Properties predicted by machine learning for materials that may not exist

[ML-r2SCAN+U and HSE06] ZnPdF5 (zinc palladium fluoride) in C2/c: static dielectric constant κ = 7
[ML-r2SCAN+rVV10 with HSE06 band edges] K2NpPuS4 (potassium neptunium plutonium sulfide) in P2/m, I_S (remark: further charges may be stable): acceptor ionization energy (1-/0) = 1.8 eV
[ML-r2SCAN+rVV10] 1L-ZrSe2/PtTe interface: energy per unit area to separate the interface into unrelaxed slabs = 0.3 J/m^2
[ML-r2SCAN+rVV10] PtInF6 (platinum indium fluoride) in C2/m: shear modulus = 18 GPa
[ML-r2SCAN+U] FeNi3O8RuZn in R3m: ΔEf = -1.4 eV/atom
[ML-r2SCAN+rVV10] AgZnInS3 (silver zinc indium sulfide) in Cc, (010) surface plane: IP = 6.0 eV
[an ML model of a dielectric-dependent hybrid+SOC] interface of β-(AlxGa1−x)2O3 (x = 0.375) with β-(InxGa1−x)2O3 (x = 0.125) grown on β-Al1.25In0.5Ga0.25O3(001) (remark: this method failed a lab check): valence band discontinuity ΔEv (positive if higher in the first layer) = 0.0 eV
[ML-r2SCAN meta-GGA] O31SeSn16 in Fmm2: predicted band-gap energy = 0.5 eV
[ML-r2SCAN meta-GGA] niobium in aluminum at 400 K: intergranular segregation free energy = -0.4 eV
[ML-r2SCAN+rVV10] 1L-WSSe (S side down)/Rh(111) interface: energy per unit area to separate the interface into unrelaxed slabs = 1.4 J/m^2
[ML-r2SCAN meta-GGA] RhRuSi2 (rhodium ruthenium silicide) in P2_1, V_Rh^×, in the rhodium-rich limit: E_form = 2.3 eV
[ML-r2SCAN meta-GGA] HgCa3F8 in Pm-3m: hole mass = 3.0 mₑ